Estimates, from a fitted model

Columns: ML-estimated energy gap [electron volts]; ML-estimated shear modulus [GPa]; ML-estimated bulk modulus [GPa]
Bi1.95In0.05Se3 (R-3m, #166), 0.44 19 41.4
TeS3, 1.99 10 14.3
CaLa2Te5O14, 3.92 27 49.4
Cu1.122Li0.1In5.187Se7.591, 1.15 17 37.1
BaY2Se4, 2.29 28 55
Cd2ScSbO6, 3.27 72 166
P21/c GdSiAgSe4, 2.20 20 45.8
C2/c Mn2Te2.25S0.75O8, 3.67 25 52